Rough figures, taken from calculations and perturbed at random

approximate HSE gives Lu on Hf's site next to S on O's site in monoclinic HfO2 (P21/c) (remark: Lu_Hf–S_O(+7) may not be converged; S_O(+8) may not be converged; a level of Lu_Hf–S_O may be missing) an E_b (energy released on pairing) for Fermi level at the host's own trapped hole's level of 1.53 eV.